Crystal  Symmetry  Method  Estimated smallest direct gap [eV]
Ge3 Mg1 O9 Sn1  #14  ML-r2SCAN  2.7
Pt9 Rb2 S17 Sn2 Tl6  #25  ML-r²SCAN+rVV10  0.9
Ba7 Ca2 Cr2 Fe3 O20  #12  ML-r²SCAN+U  0.5
As4 Mg23 N8 Sb4 Zn1  #187  ML-vdW-DF3-opt2  0.7
Bi3 P1 S3  #8  ML-r²SCAN+rVV10  0.7
Fe2 La1 O8 Sb1  #6  ML-HSE06  1.7
Ag1 F4 Gd1  #53  ML-HSE06  4.7
Cs2InBO4  I-4  ML-r2SCAN  3.3
F8 Mn2 Mo1  #54  ML-r²SCAN+U+rVV10  2.1
Hf2 O3 Te1  #129  ML-HSE06  1.7
C<sub>17</sub>H<sub>17</sub>YO<sub>2</sub>Se  #4  ML-HSE06  3.7
F6 Fe1 Mn1 Ni1  #163  ML-r²SCAN+U  3.2
Ag2HgSnS4  I4/m  ML-HSE06  1.0
V6As8Br21Cl3  Fmmm  ML-HSE06  2.2
S4 Sc2 Zn1  #2  ML-HSE06  2.4
C<sub>11</sub>H<sub>16</sub>N<sub>3</sub>O<sub>8</sub>P  #2  ML-r²SCAN+rVV10  2.9
Al1 Au2 Cr1 S4  #82  ML-r²SCANh  1.6
Br2 Cl1 Pt1 Rb1  #140  ML-HSE06  2.9
Hg1 S1 Se1  #160  ML-HSE06+D3  1.3
H1 I1 O1 Th1  #11  ML-HSE06  4.1
Bi1 O12 Sb3 Y4  #1  ML-HSE06  3.4
AsSi2  P21/m  ML-HSE06  1.2
Ac1 B9 N3 O20 Rb1  #1  ML-HSE06  4.4
C<sub>24</sub>H<sub>10</sub>Cr<sub>2</sub>F<sub>4</sub>O<sub>10</sub>P<sub>2</sub>  #2  ML-HSE06  4.1
C4 Cl2 Ge1  #164  ML-HSE06  1.2
O6 Sc2 W1  #2  ML-r²SCAN+U  3.4
C<sub>8</sub>H<sub>16</sub>CuAs<sub>6</sub>O<sub>7</sub>  #2  ML-r²SCAN+rVV10  1.8
Bi2 Br2 Cd1 Mn1 S4  #2  ML-HSE06  2.6
RbO2N2I3  P-1  ML-HSE06  2.3
K1 N2 Np1  #12  ML-r2SCAN  0.9
potassium triselenide (K<sub>2</sub>Se<sub>3</sub>)  #36  ML-r²SCAN+rVV10  1.0
K2Na2Bi4Nb2O13  C2/c  ML-HSE06  3.8